Sr2Ca3MgN4 [C2/m] was studied in ML-r2SCAN, where its static dielectric constant equals 20.3. Interstitial H in La3YO6 [Ia-3] (in the growth that favours it most) was studied in ML-r2SCAN with HSE06 band edges (remark: further charges may be stable), where its formation energy with Fermi level in mid gap equals 0.49 eV. Cmcm NbB(111) on P6/mmm AlB2(0001) was studied in ML-r2SCAN+rVV10 (remark: this method failed a lab check), where its work of separation equals 4.05 J/m². Within ML-HSE06 + spin-orbit coupling, the junction between AlAs₁₋ₓSbₓ (x = 0.5625) and In₀.₂₅Al₀.₀₆₂₅Ga₀.₆₈₇₅As (substrate: InP(110)) (remark: this method failed a lab check) is found to have a hole barrier from the first layer into the second of 0.02 eV. MgAlSbTe [P4₁] was studied in ML-r2SCAN+rVV10 (remark: without LO-TO splitting), where its highest zone-center phonon equals 336 cm⁻¹. CdGeSe₃(110) [I4₁md] was studied in an ML model of the study of adsorption in HSE06+D4 (starting from r2SCAN's structures), where its adsorption energy of CO by HSE06+D4 equals -0.35 eV. nickel (100)/monolayer palladium disulfide was studied in ML-r2SCAN+rVV10 with HSE06 band edges (remark: this method failed a lab check), where its electron barrier equals 0.80 eV. Within ML-r2SCAN, 3C-SiC (110) contacted by Zr₃In is found to have an interface energy of 1.16 J/m². Y₃Ta₇TiC₉ [R3̄c] was studied in ML-r2SCAN, where its predicted band gap equals 0.00 eV. the junction between InₓGa₁₋ₓAs (x = 0.4375) and InₓAl₁₋ₓAs (x = 0.5625) (substrate: InP(001)) was studied in ML-HSE06 + spin-orbit coupling (remark: this method failed a lab check), where its electron barrier from the first layer into the second equals 0.42 eV. YPdAg₂In [P4/mmm] was studied in ML-r2SCAN, where its shear modulus equals 26.3 GPa. Within ML-r2SCAN+rVV10 with HSE06 band edges, Sb_{Sn} in Ag₂HgSnTe₃S [Cm] (remark: further charges may be stable) is found to have a transition level above valence band (+1/0) of 0.41 eV. the hafnium triselenide (001) (P2₁/m)/cesium auride (110) (Pm3̄m) interface was studied in ML-r2SCAN+rVV10 with HSE06 band edges, where its valence offset (film less substrate) equals -1.07 eV. TlAsO₂ [Cc] was studied in ML-DD-r2SCANH with spin-orbit coupling, where its predicted band gap equals 3.76 eV. Within ML-r2SCAN, CaMgAsH [P6₃mc] is found to have a hole mass of 0.76 m_e. MgHf₃N₄ [P6₃/mmc] was studied in ML-r2SCAN, where its shear modulus equals 160 GPa. Within ML-r2SCAN, Ni2HgF6 [Immm] is found to have a hole mass of 5.9 m_e. the cuprous oxide (111) (Pn3̄m)/manganese titanate (0001) (R3̄) interface was studied in ML-r2SCAN+rVV10 with HSE06 band edges, where its valence offset (film less substrate) equals 1.06 eV. amorphous Mn66Sb34 oxynitride with 6% N was studied in ML-r2SCAN+rVV10 (remark: a learned potential made the glass), where its density equals 4.71 g/cm³. Al_{Mg} in Y₅Mg₉Hg₆As₅P₁₀ [C2/m] was studied in ML-HSE06 (remark: further charges may be stable), where its transition level above valence band (+1/0) equals 1.02 eV. AlNpO₄(001) [C2/m] (from the bulk band edges) was studied in ML-HSE06, where its ionization energy equals 7.31 eV. V2C on GaN(000-1) was studied in ML-r2SCAN with HSE06 band edges (remark: this method failed a lab check), where its electron barrier equals 0.69 eV. Ta₂O₅/Ga₂O₃-doped SnO₂ glass (11.7 mol% Ta₂O₅ and 11.7 mol% Ga₂O₃) was studied in ML-r2SCAN (remark: a learned potential made the glass), where its static dielectric constant equals 14.8. Within ML-r2SCAN+rVV10 with HSE06 band edges, tungsten (111)/monolayer WSi₂N₄ (remark: this method failed a lab check) is found to have an electron barrier of 0.41 eV.